Values estimated by a neural network for real and hypothetical materials (not first-principles results):

| Crystal | Space group | Method | Average elastic wave velocity vm [km/s] |
|---|---|---|---|
| LaNi2Al8 | C2/m | ML-DFT-r2SCAN | 4.4 |
| Na3SbSe4 | I-43m | ML-DFT-r2SCAN | 1.4 |
| Zr9Ti6Ge3Ir2 | Pm | ML-DFT-r2SCAN | 3.1 |
| PdRuMoO6 | P1 | ML-DFT-r2SCAN | 3.6 |
| Rh2Se | C2/m | ML-DFT-r2SCAN | 2.6 |
| TiCoCu | Cmcm | ML-DFT-r2SCAN | 3.3 |
| Ca2CoZrO6 | P21/c | ML-r2SCAN+U | 4.9 |
| Y2Fe9Si3Bi | P-42m | ML-DFT-r2SCAN | 3.1 |